amorphous Al2O3/crystalline Hf3V interface
functional: ML-r²SCAN
remark: a learned potential made the glass
unrelaxed W_ad: 4.2 J/m²

largely disordered Ca on amorphous Al2O3 with 2 O/nm² between them
functional: ML-r²SCAN
remark: a learned potential made the glass
unrelaxed W_ad: 3.1 J/m²

amorphous SiO2/Ti3Lu interface
functional: ML-r²SCAN
remark: a learned potential made the glass
unrelaxed W_ad: 3.3 J/m²

Ag3Tl on amorphous Al2O3
functional: ML-r²SCAN
remark: a learned potential made the glass
unrelaxed W_ad: 0.4 J/m²